Calculated results with some random noise added

| Formula | Symmetry | Case | Functional | Remark | Result |
|---|---|---|---|---|---|
| HfZrO4 | Pc | substitutional Ta on the Hf sublattice beside N replacing an O atom, an ordered alloy | approximate HSE06 | - | association energy for N_O(+3) + Ta_Hf(+1) → N_O–Ta_Hf(+4) -0.37 eV |
| zinc-blende ZnSe | F-43m | Cl on Se's site next to a vacancy of Se | approximate HSE06 | - | pair binding energy (Cl_Se(+1) + v_Se(+2) → Cl_Se–v_Se(+3)) -0.53 eV |
| beta-Ga2O3 | - | first-neighbour pair formed by the Al-on-Ga substitution and the Li interstitial | approximate HSE06 | - | binding energy with pair and constituents neutral 0.56 eV |
| zinc-blende AlAs | F-43m | nearest-neighbour pair of a vacancy left by a missing As atom and the Be-on-Al substitution | approximate HSE06 | the host may rearrange around Be_Al–v_As(-2) | pair binding energy at total charge -2 -0.35 eV |
| α-Al2O3 | - | Si-on-Al substitution directly beside one C atom in place of a host Al atom | approximate HSE06 | - | pair binding energy (C_Al(-1) + Si_Al(+1) → C_Al–Si_Al(0)) 0.59 eV |
| HfO2 | Pca21 | Y at a site normally held by Hf adjacent to an interstitial H atom | approximate HSE06 | - | binding energy of the 0 complex -0.18 eV |
| baddeleyite (ZrO2) | - | nearest-neighbour pair of the F_O substitutional defect and Y substituting for Zr | approximate HSE06 | - | binding energy (positive if they attract) (F_O(+1) + Y_Zr(0) → F_O–Y_Zr(+1)) -0.02 eV |
| wurtzite AlN | P63mc | Zn on Al's site next to a vacancy of N | approximate HSE06 | - | binding energy evaluated at mid-gap 1.41 eV |
| bulk 2H-MoS2 | - | Cl on S's site next to W on Mo's site | approximate HSE06 | - | reaction energy gain for Cl_S(0) + W_Mo(0) → Cl_S–W_Mo(0) -0.14 eV |
| hexagonal La2O3 | - | N at an O site paired with Y in place of one La atom | approximate HSE06 | the host may rearrange around N_O–Y_La(+5); N_O–Y_La(+5) may not be converged; the host may rearrange around N_O(+5); N_O(+5) may not be converged | charge-conserving binding energy for N_O(+5) + Y_La(0) → N_O–Y_La(+5) 0.65 eV |
| bixbyite Y2O3 | - | aluminum in place of one yttrium atom next to calcium replacing an yttrium atom | approximate HSE06 | - | equilibrium binding energy at the conduction band's bottom -0.16 eV |
| hafnon, HfSiO4 | - | V_O defect and a vacancy left by a missing O atom side by side | approximate HSE06 | - | stabilization energy of the pair in v_O(-2) + v_O(-2) → v_O–v_O(-4) 0.15 eV |